{"formula": "glassy ITZO (In:Sn:Zn = 77:13:10)", "xc": "ML-r²SCAN+rVV10", "remark": "a learned potential made the glass", "modulus of elasticity in tension [GPa]": 110}
{"formula": "amorphous Al74La26 oxynitride with 24% N", "xc": "ML-r²SCAN+rVV10", "remark": "a learned potential made the glass", "modulus of elasticity in tension [GPa]": 125}
{"formula": "amorphous Sn74Al16Ga8Zn2 oxide", "xc": "ML-r²SCAN+rVV10", "remark": "a learned potential made the glass", "modulus of elasticity in tension [GPa]": 135}
{"formula": "glassy aluminum silicon lanthanum oxide (Al0.64Si0.3La0.06O1.65)", "xc": "ML-r²SCAN+rVV10", "remark": "a learned potential made the glass", "modulus of elasticity in tension [GPa]": 111}
{"formula": "glassy Se-Ge-Sb (29 at.% Ge and 27 at.% Sb, balance Se)", "xc": "ML-r²SCAN+rVV10", "remark": "a learned potential made the glass", "modulus of elasticity in tension [GPa]": 27.3}
{"formula": "glassy hafnium lanthanum silicon titanium oxide (Hf0.39La0.24Si0.21Ti0.16O1.88)", "xc": "ML-r²SCAN+rVV10", "remark": "a learned potential made the glass", "modulus of elasticity in tension [GPa]": 103}
{"formula": "amorphous Si58Nb42 oxynitride with 19% N", "xc": "ML-r²SCAN+rVV10", "remark": "a learned potential made the glass", "modulus of elasticity in tension [GPa]": 84}
{"formula": "glassy zirconium tantalum hafnium oxide (Zr0.45Ta0.3Hf0.25O2.15)", "xc": "ML-r²SCAN+rVV10", "remark": "a learned potential made the glass", "modulus of elasticity in tension [GPa]": 127}